Surrogate-model predictions

monoclinic HfTe3 (001) on top of cubic PbS (100) by ML-predicted r²SCAN+rVV10 (remark: this method failed a lab check: work of separation) => W_sep 0.4 J m⁻²
Im-3m V(100) on Pn-3m SiC2N4(100) by ML-predicted r²SCAN+rVV10 (remark: this method failed a lab check: work of separation) => W_sep 2.9 J m⁻²
pyrochlore La2Sn2O7 (100) on top of kesterite Cu2ZnSnS4 (100) by ML-predicted r²SCAN+rVV10 => W_sep 1.1 J m⁻²
α-W (100) on top of tetragonal Zr3Te (100) by ML-predicted r²SCAN+rVV10 => W_sep 4.1 J m⁻²
orthorhombic NaAlF4 (010) on top of M-LiTa3O8 (110) by ML-predicted r²SCAN+rVV10 => W_sep 0.2 J m⁻²
orthorhombic CuSbS2 (001) on top of cubic RbGeI3 (100) by ML-predicted r²SCAN+rVV10 => W_sep 0.3 J m⁻²
La(001) on TaSi2(0001) (C40 structure) by ML-predicted r²SCAN+rVV10 (remark: this method has passed no lab check, and failed one on pairs that react) => W_sep 2.8 J m⁻²
cubic CsF (100) on top of cubic GaAs (100) by ML-predicted r²SCAN+rVV10 => W_sep 0.4 J m⁻²